Machine-learning estimates, not calculations

Formula & Symmetry & System & Functional & Result \\
\hline
SiC & - & Ta in interstitial configuration in the +2 charge state, 4H & ML-HSE06 & hopping barrier for long-range diffusion 2.27 eV \\
CaF2 & Fm-3m & migration of interstitial Al, fluorite-type, charge -1 & estimated r2SCAN & migration barrier 0.9 eV \\
bixbyite In2O3 & - & P_int(-1) & surrogate r2SCAN & migration energy 1.74 eV \\
silicon & - & Ti_Si bound to a nearest-neighbour Si vacancy in the +1 charge state & surrogate HSE06 & migration barrier 1.83 eV \\